compound; symmetry; theory; first-moment Debye temperature [K]
Mg₁₇Mn₃V₅O₂₅; Cm; ML-r2SCAN+U; 720
Sr₃CoRu₂S₉; P4̄m2; ML-r2SCAN+U; 390
Ho₂YO₃N; P3m1; ML-r2SCAN; 585
K₂Pt₃Ge₃; Cmcm; ML-r2SCAN; 248
CuTl₂F₈; C2/m; ML-r2SCAN+U; 455
AlLuOS₂; P4/nmm; ML-r2SCAN+rVV10; 550
Yb3CrMo2F13; P63/m; ML-r2SCAN; 475
CuRh; Pmma; ML-r2SCAN; 315
Rb2Bi2(SO3)3F2; Cm; ML-r2SCAN; 658
Ru2TaTe3; P21/m; ML-r2SCAN+rVV10; 273
beta-MgSO₄; -; ML-r2SCAN; 999
Mn₃GeSe₂; Immm; ML-r2SCAN; 268